A fitted model's guesses for possibly hypothetical materials:

Calculations on YSc₅Al₅Zn (P2/c, #13) with ML-r2SCAN meta-GGA yield a plasma frequency of 2.4 eV. With ML-r2SCAN meta-GGA, we obtain for Y₂RhPd (Amm2, #38) a plasma frequency of 4.2 eV. Calculations on Sr₂Zn₅Al (P2₁, #4) with ML-r2SCAN meta-GGA yield a plasma frequency of 3.5 eV. Calculations on PtSn4-type IrSn₄ with ML-r2SCAN meta-GGA yield a plasma frequency of 3.8 eV. With ML-r2SCAN meta-GGA, we obtain for TiV₆Ge₄ (P6̄m2, #187) a plasma frequency of 1.7 eV. Calculations on OsBe₄Ge (F4̄3m, #216) with ML-r2SCAN meta-GGA yield a plasma frequency of 2.4 eV. Calculations on Zr2S3 (Fddd) with ML-r2SCAN meta-GGA yield a plasma frequency of 3.8 eV. With ML-r2SCAN meta-GGA, we obtain for Y₆Ge₃Te₃Se₃S (P1, #1) a plasma frequency of 1.5 eV. Calculations on BaSrGe₃ (Cmmm, #65) with ML-r2SCAN meta-GGA yield a plasma frequency of 2.7 eV. Calculations on Sc₂CMg (P6₃/mmc, #194) with ML-r2SCAN meta-GGA yield a plasma frequency of 3.1 eV. Calculations on Sc₃As₂Se (Immm, #71) with an ML model of the bands' velocities (r2SCAN, with PBEsol's spin-orbit correction) yield a plasma energy in r2SCAN of 4.1 eV. With ML-r2SCAN meta-GGA, we obtain for Ba₆Ta₂SiMo₃Pt (P4/mmm, #123) a plasma frequency of 2.3 eV. With ML-r2SCAN+rVV10, we obtain for Ba₅Pt₂N (Fmmm, #69) a plasma frequency of 1.9 eV. With ML-r2SCAN meta-GGA, we obtain for Ca8Zn2IrCl (Amm2) a plasma frequency of 2.3 eV. With ML-r2SCAN meta-GGA, we obtain for Y₃CuLi (Pnma, #62) a plasma frequency of 1.7 eV. With ML-r2SCAN meta-GGA, we obtain for CaZnRhIn₂ (P4/mmm, #123) a plasma frequency of 3.9 eV. With ML-r2SCAN meta-GGA, we obtain for Hf₂Pd₄ZnAl (P3̄m1, #164) a plasma frequency of 4.8 eV. With ML-r2SCAN meta-GGA, we obtain for Hf₃Ti₃As₂S₆ (P4₂mc, #105) a plasma frequency of 2.6 eV. With ML-r2SCAN meta-GGA, we obtain for InTi₂V (P4/mmm, #123) a plasma frequency of 2.7 eV. With ML-r2SCAN meta-GGA, we obtain for Ba2RhPdGa4 (Amm2) a plasma frequency of 3.9 eV. With ML-r2SCAN meta-GGA, we obtain for Gd4Y7Cr7O40 (Pmmm) a plasma frequency of 0.5 eV. With ML-r2SCAN meta-GGA, we obtain for BaIr₂As₂ (I4/mmm, #139) a plasma energy in r2SCAN of 4.1 eV. Calculations on LaMg₃Ag₄ (R3̄m, #166) with ML-r2SCAN meta-GGA yield a plasma frequency of 4.8 eV. With ML-r2SCAN meta-GGA, we obtain for TaPd9Cu2 (R-3m) a plasma frequency of 3.7 eV. With ML-r2SCAN meta-GGA, we obtain for Y₄HfMg₂Pa₆ (Amm2, #38) a plasma frequency of 2.2 eV. Calculations on VFe2Co (F-43m) with ML-r2SCAN meta-GGA yield a plasma frequency of 4.2 eV. Calculations on Pd₂Cu (P3̄m1, #164) with ML-r2SCAN meta-GGA yield a plasma frequency of 6.2 eV. With ML-r2SCAN meta-GGA, we obtain for Zr₇V₅In₇Ru₇Rh₁₀ (P6̄m2, #187) a plasma frequency of 1.9 eV. With ML-r2SCAN meta-GGA, we obtain for Co4Pt5In (P4/mmm) a plasma frequency of 5.9 eV. Calculations on Y₇Ga₄SiRu₈ (P3m1, #156) with ML-r2SCAN meta-GGA yield a plasma frequency of 2.2 eV. Calculations on Ag₂Ni(CO₃)(VO₄) (P1, #1) with ML-r2SCAN+U yield a plasma frequency of 0.7 eV. Calculations on SrHfAl₅WAu₅ (P1̄, #2) with ML-r2SCAN meta-GGA yield a plasma frequency of 3.1 eV.